Machine-learning estimates, not calculations

{"formula": "monoclinic ZrO2", "case": "Ti-on-Zr substitution immediately neighbouring interstitial Mn", "xc": "ML-predicted HSE06", "binding energy at E_F = the host's own trapped hole's level [eV]": 0.25}
{"formula": "wurtzite AlN", "case": "extra Mn atom between lattice sites next to As on the Al sublattice", "xc": "surrogate HSE06", "binding energy (positive if they attract) (between neutral defects) [eV]": 1.08}
{"formula": "monoclinic HfO2", "sg": "P21/c", "case": "Li_Hf-Mo_Hf pair", "xc": "ML-HSE06", "binding energy for Li_Hf(0) + Mo_Hf(+2) → Li_Hf–Mo_Hf(+2) [eV]": 0.31}
{"formula": "3C-SiC", "sg": "F-43m", "case": "nearest-neighbor pair of substitutional Ge on the Si sublattice and Fe at a C site", "xc": "ML-predicted HSE06", "binding energy (positive if they attract) (Fe_C(+1) + Ge_Si(0) → Fe_C–Ge_Si(+1)) [eV]": 0.15}
{"formula": "AlAs", "sg": "F-43m", "case": "Co on interstitial sites, q = -1, zinc-blende", "xc": "ML-HSE06", "rate-limiting migration barrier [eV]": 0.63}
{"formula": "β-Si3N4", "case": "La_Si-H_i complex", "xc": "estimated HSE06", "remark": "shallow levels aren't counted", "0/-2 level, VBM-referenced [eV]": 4.23}
{"formula": "monoclinic Ga2O3", "case": "nearest-neighbour pair of As on the O sublattice and Sn on the Ga sublattice", "xc": "surrogate HSE06", "remark": "shallow levels aren't counted", "+2/+1 level, VBM-referenced [eV]": 1.95}
{"formula": "theta-Al2O3", "case": "I_O substitution next to substitutional phosphorus on the aluminum sublattice", "xc": "ML-HSE06", "remark": "shallow levels aren't counted", "thermodynamic charge transition level (-1/-3) from the valence band [eV]": 6.39}
{"formula": "bixbyite In2O3", "sg": "Ia-3", "case": "complex of Se in place of one O atom and interstitial O", "xc": "ML-predicted HSE06", "pair binding energy at total charge 0 [eV]": 0.55}
{"formula": "InGaZnO4", "sg": "P2/m", "case": "Sc on Ga's site next to interstitial Cr, an ordered alloy", "xc": "ML-predicted HSE06", "complex binding energy, Sc_Ga(0) + Cr_i(0) → Sc_Ga–Cr_i(0) [eV]": 0.23}
{"formula": "silicon", "case": "substitutional Pd on the Si sublattice beside B in place of one Si atom", "xc": "surrogate HSE06", "binding energy (positive if they attract) (Fermi level at the conduction band's bottom) [eV]": -0.19}
{"formula": "zinc-blende GaAs", "case": "C on As's site next to interstitial F", "xc": "ML-HSE06", "remark": "shallow levels aren't counted", "0/-2 level relative to the VBM [eV]": 0.76}